ML estimates for known or invented materials (not calculations)

Calculations on the Al–V antisite pair in monoclinic Al$_{45}$V$_7$ (C2/m) (charge: 0) with ML-DFT (r2SCAN) yield a site-exchange energy for two neighboring atoms of 1.18 eV.
With ML-DFT (r2SCAN), we obtain for the Mg–V antisite pair in monoclinic Mg$_3$NiO$_{14}$V$_4$ (Pc) (charge: 0) a site-exchange energy for two neighboring atoms of 2.37 eV.
Calculations on As and Sn on each other's sites in CuAl2Sn2As5 (C2) (charge: 0) with ML-r2SCAN+rVV10 yield a site-exchange energy for two neighboring atoms of 1.52 eV.
With ML-DFT (r2SCAN), we obtain for the Co–Si antisite pair in tetragonal cobalt disilicide (P4/mmm) (charge: 0) a site-exchange energy for two neighboring atoms of 2.86 eV.
With ML-DFT (r2SCAN), we obtain for the Ca–Sn antisite pair in triclinic CaF$_2$Se$_4$Sn$_2$ (P$\bar{1}$) (charge: 0) a site-exchange energy for two neighboring atoms of 1.68 eV.
With ML-DFT (r2SCAN), we obtain for the Pa–Ce antisite pair in tetragonal C$_4$CePa$_3$ (P4/mmm) (charge: 0) a site-exchange energy for two neighboring atoms of -0.19 eV.
Calculations on the Re–Mo antisite pair in orthorhombic MoO$_5$Re$_2$ (Pnma) (charge: 0) with ML-r2SCAN+U yield a site-exchange energy for two neighboring atoms of 1.56 eV.
With ML-DFT (r2SCAN), we obtain for Li and Pb on each other's sites in LiPbVO4 (P21/m) (charge: 0) a site-exchange energy for two neighboring atoms of 1.10 eV.
Calculations on the Se–Al antisite pair in orthorhombic Al$_2$MgS$_2$Se$_2$ (Cmmm) (charge: 0) with ML-DFT (r2SCAN) yield a site-exchange energy for two neighboring atoms of 4.31 eV.
With ML-DFT (r2SCAN), we obtain for W and K on each other's sites in KHoW2O8 (C2/c) (charge: 0) a site-exchange energy for two neighboring atoms of 5.74 eV.
With ML-DFT (r2SCAN), we obtain for the Al–Pt antisite pair in tetragonal AlPPt$_5$ (P4/mmm) (charge: 0) a site-exchange energy for two neighboring atoms of 2.44 eV.
Calculations on Ti and Si on each other's sites in Mg2TiSiP4 (I-4) (charge: 0) with ML-DFT (r2SCAN) yield a site-exchange energy for two neighboring atoms of 1.47 eV.
Calculations on N and Sr on each other's sites in Sr4N2O9 (P63/m) (charge: 0) with ML-DFT (r2SCAN) yield a site-exchange energy for two neighboring atoms of 5.65 eV.
Calculations on the Ru–Pd antisite pair in tetragonal Pd$_2$Ru (P4/mmm) (charge: 0) with ML-DFT (r2SCAN) yield a site-exchange energy for two neighboring atoms of 0.29 eV.
With ML-DFT (r2SCAN), we obtain for the Au–In antisite pair in tetragonal Au$_2$InY$_2$ (P4/mbm) (charge: 0) a site-exchange energy for two neighboring atoms of 1.17 eV.
With ML-DFT (r2SCAN), we obtain for the In–Ni antisite pair in orthorhombic In$_4$NiSr (Cmcm) (charge: 0) a site-exchange energy for two neighboring atoms of 1.46 eV.
Calculations on Pd and W on each other's sites in Pd2WO5 (P21/c) (charge: 0) with ML-r2SCAN+rVV10 yield a site-exchange energy for two neighboring atoms of 3.56 eV.
With ML-DFT (r2SCAN), we obtain for the B–Nb antisite pair in trigonal B$_2$F$_6$Nb (P$\bar{3}$1m) (charge: 0) a site-exchange energy for two neighboring atoms of 5.00 eV.
With ML-DFT (r2SCAN), we obtain for Al and Sc on each other's sites in Sc7AlO12 (P-1) (charge: 0) a site-exchange energy for two neighboring atoms of 0.29 eV.
Calculations on the B–Ge antisite pair in triclinic B$_6$Ge$_2$O$_{16}$Ra$_3$ (P$\bar{1}$) (charge: 0) with ML-DFT (r2SCAN) yield a site-exchange energy for two neighboring atoms of 0.86 eV.
Calculations on Ca and Mg on each other's sites in Mg4CaO5 (I4/m) (charge: 0) with ML-DFT (r2SCAN) yield a site-exchange energy for two neighboring atoms of 0.27 eV.
With ML-DFT (r2SCAN), we obtain for the K–In antisite pair in triclinic In$_2$K$_8$Na$_2$OS$_7$ (P1) (charge: 0) a site-exchange energy for two neighboring atoms of 1.81 eV.
With ML-DFT (r2SCAN), we obtain for Ir and Te on each other's sites in TaIrTeO6 (P-31c) (charge: 0) a site-exchange energy for two neighboring atoms of 1.42 eV.
Calculations on the Fe–Ti antisite pair in monoclinic FeO$_{10}$Ti$_2$V$_2$ (P2$_1$/c) (charge: 0) with ML-r2SCAN+U yield a site-exchange energy for two neighboring atoms of 0.46 eV.
Calculations on the Al–In antisite pair in tetragonal AlInScY (P4mm) (charge: 0) with ML-DFT (r2SCAN) yield a site-exchange energy for two neighboring atoms of 0.05 eV.
With ML-DFT (r2SCAN), we obtain for the La–Nb antisite pair in cubic Ca$_2$LaNbO$_6$ (Fm$\bar{3}$m) (charge: 0) a site-exchange energy for two neighboring atoms of 2.25 eV.
With ML-DFT (r2SCAN), we obtain for the Hf–Sn antisite pair in orthorhombic HfO$_{16}$Sn$_7$ (Immm) (charge: 0) a site-exchange energy for two neighboring atoms of -0.10 eV.
With ML-r2SCAN+rVV10, we obtain for Fr and F on each other's sites in FrRb5F6 (C2/m) (charge: 0) a site-exchange energy for two neighboring atoms of 4.69 eV.
Calculations on the Se–Sc antisite pair in tetragonal Sc$_5$Se$_4$ (I4/m) (charge: 0) with ML-DFT (r2SCAN) yield a site-exchange energy for two neighboring atoms of 4.44 eV.
With ML-r2SCAN+rVV10, we obtain for the Ga–Al antisite pair in cubic ordered Al$_{0.75}$Ga$_{0.25}$Sb (P$\bar{4}$3m) (charge: 0) a site-exchange energy for two neighboring atoms of -0.08 eV.
With ML-r2SCAN+rVV10, we obtain for the Al–La antisite pair in cubic AlLa$_3$Sb$_4$ (P$\bar{4}$3m) (charge: 0) a site-exchange energy for two neighboring atoms of 2.43 eV.
With ML-r2SCAN+rVV10, we obtain for the P–Nb antisite pair in orthorhombic NbPV$_2$ (Cmcm) (charge: 0) a site-exchange energy for two neighboring atoms of 3.81 eV.